Crystal	Space group	Method	Remark	Predicted bandgap [eV]
Ca₃MoO₆	I4̄m2, tetragonal	ML-hybrid DFT (HSE06)	-	3.7
Ba3PI2	C2/m	ML-hybrid DFT (HSE06)	-	0.0
ZnGe₂P₂	P4̄, tetragonal	ML-HSE06 with spin-orbit coupling	-	1.2
Ba4GeAs4	P42/nmc	ML-hybrid DFT (HSE06)	-	0.7
CsLa₂AgSe₄	P2₁, monoclinic	ML-hybrid DFT (HSE06)	-	2.3
Sr₂ZnO₃	C2/c, monoclinic	ML-hybrid DFT (HSE06)	-	4.2
Tl₃Sc₃US₈	R3̄m, rhombohedral	ML-hybrid DFT (HSE06)	-	2.0
CaHf₄(VO₄)₆	R3̄, rhombohedral	ML-hybrid DFT (HSE06)	-	4.6
zinc thiogallate	I4₁/acd, tetragonal	ML-DD-r2SCANH with spin-orbit coupling	-	3.9
RaSiO₃	Pm3̄m, cubic	ML-G0W0 with spin-orbit coupling	-	3.5
LaSmY₄Ag₆Se₁₂	C2/m, monoclinic	ML-hybrid DFT (HSE06)	4f levels left out	2.2
GePdS	P4̄c2, tetragonal	ML-HSE06 with spin-orbit coupling	-	0.4